These calculated values have been blurred a little, so none is exact

diamond cubic elemental silicon, Au on a lattice site next to vanadium in an interstitial position
functional: approximate HSE06
association energy for Au_Si⁰ + vanadium_i²⁺ → (Au_Si-vanadium_i)²⁺ (positive if bound): 1.35 eV

SiC [P63mc], Ga migration by the interstitial mechanism, 4H, charge +3
functional: approximate r²SCAN
migration barrier within the (0 0 1) plane: 1.83 eV

ZrSiO4 [I41/amd], Al on Si's site next to Al on Si's site
functional: approximate HSE06
remark: Al_Si–Al_Si(+2) can rearrange into a lower defect; the host may rearrange around Al_Si–Al_Si(+2)
association energy for Al_Si⁺ + Al_Si⁺ → (Al_Si-Al_Si)²⁺ (positive if bound): 0.9 eV

wurtzite gallium mononitride, B_Ga-Ga_i associate
functional: approximate HSE06
association energy for B_Ga⁰ + Ga_i⁺ + e⁻ → (B_Ga-Ga_i)⁰ (positive if bound): 3.38 eV

β-Ga2O3 [C2/m], Hf on Ga's site next to a vacancy of O
functional: approximate HSE06
remark: at or just beyond a band edge in HSE06
(+/0) thermodynamic transition level above the valence band edge: 4.7 eV

hexagonal lanthanum(III) oxide [P-3m1], Ge_La-V_O associate
functional: approximate HSE06
association energy for Ge_La⁻ + V_O²⁺ → (Ge_La-V_O)⁺ (positive if bound): 1.56 eV

InGaZnO4 [P2/m], Br migration by the interstitial mechanism, ordered crystalline, charge -1
functional: approximate r²SCAN
remark: r2SCAN's barrier changed by -0.40 eV from the smaller supercell to the larger, so it may not be converged in the cell's size; In r2SCAN another form that isn't compact lies up to 0.2 eV below the one that the barrier counts from
migration energy (E_m) parallel to [0 1 0]: 1.24 eV

rutile tin(IV) oxide, F_O-F_O associate
functional: approximate HSE06
association energy for F_O⁺ + F_O⁺ → (F_O-F_O)²⁺ (positive if bound): -0.08 eV

bixbyite indium sesquioxide, diffusion of In-site Ti via In vacancies, q=-2
functional: approximate r²SCAN
remark: The lowest form's or the saddle's largest moves, in the smaller cell and then in HSE06, add up to over 0.8 Å, so HSE06's value is less sure
migration barrier in all three dimensions: 2.6 eV

monoclinic ZrO2 [P21/c], La on Zr's site next to Nb on Zr's site
functional: approximate HSE06
association energy for La_Zr⁻ + Nb_Zr⁻ → (La_Zr-Nb_Zr)²⁻ (positive if bound): 0.13 eV

disilicon dinitride oxide [Cmc21], N_O-N_O associate
functional: approximate HSE06
association energy for Fermi energy at the conduction band edge (positive if bound): -0.74 eV

bixbyite yttrium(III) oxide, Si_Y-H_i associate
functional: approximate HSE06
association energy for neutral pair from neutral constituents (positive if bound): 3.16 eV

wurtzite aluminium nitride [P63mc], O_N-Sc_Al associate
functional: approximate HSE06
association energy for Fermi energy at the conduction band edge (positive if bound): 0.87 eV

zinc-blende gallium(III) antimonide, diffusion of Ga-site Be via Ga vacancies, q=-4
functional: approximate r²SCAN
remark: The guest and the vacancy have formal charges of one sign, so they may repel, and be kept together only by the definition
migration barrier in all three dimensions: 2.06 eV

monoclinic hafnium dioxide, W_Hf-V_Hf associate
functional: approximate HSE06
remark: W_Hf–v_Hf can rearrange into a lower defect
(2-/3-) thermodynamic transition level below the conduction band edge: 1.18 eV

ordered zinc-blende In0.5Ga0.5As, Zr hopping between interstitial positions, q=+2
functional: approximate r²SCAN
migration barrier within the (0 0 1) plane: 0.73 eV

rock-salt magnesium monoxide, Pt hopping between interstitial positions, q=+2
functional: approximate r²SCAN
migration barrier in all three dimensions: 0.54 eV

rhombohedral lithium metatantalate, Ge hopping between interstitial positions, q=+4
functional: approximate r²SCAN
migration barrier in all three dimensions: 2.52 eV

hafnium(IV) silicate [I41/amd], V_O-H_i associate
functional: approximate HSE06
remark: the atom fills the vacancy
(3+/+) thermodynamic transition level below the conduction band edge: 4.98 eV

zinc-blende boron nitride, P hopping between interstitial positions, q=+1
functional: approximate r²SCAN
remark: At the highest saddle the closed shell isn't the lowest electronic state
migration barrier in all three dimensions: 3.95 eV

alpha-germanium, Ga_Ge-In_Ge associate
functional: approximate HSE06
association energy for Fermi energy at mid-gap (positive if bound): -0.47 eV

wurtzite ZnO [P63mc], Ag on Zn's site next to Al on Zn's site
functional: approximate HSE06
association energy for Ag_Zn⁰ + Al_Zn⁺ → (Ag_Zn-Al_Zn)⁺ (positive if bound): 0.13 eV

cuprite (dicopper oxide), Zn_Cu-V_Cu associate
functional: approximate HSE06
association energy for Zn_Cu⁺ + V_Cu⁻ → (Zn_Cu-V_Cu)⁰ (positive if bound): 1.54 eV

molybdenite (molybdenum(IV) sulfide) [P63/mmc], F_S-O_S associate
functional: approximate HSE06
association energy for F_S⁻ + O_S⁰ → (F_S-O_S)⁻ (positive if bound): 0.39 eV